Surrogate-model predictions

At the estimated r2SCAN+rVV10 level, La(0001) [P6₃/mmc] grown on Ti₅Se₄(100) [I4/m] shows a work of separation of 1.6 J/m².
At the estimated r2SCAN+rVV10 level, I4/mmm Sm2O2Te(103) on R-3m CuGaO2(01-12) shows a work of separation of 1.02 J/m².